Estimates, from a fitted model

# ML-estimated electrical resistivity [μΩ cm]; ML-estimated modulus of compression [GPa]
V₁₁As₈ is 397 118
MnInRh₂ is 31.7 167
Tb₁₀RhBi₃ is 198 57
W₁₁Si₈ is 76 276
SrFe2As0.57N1.43 is 263 96
CaInHg is 34.2 46.6
CrPtO is 96 184
La₀.₆Lu₀.₄As is 182 82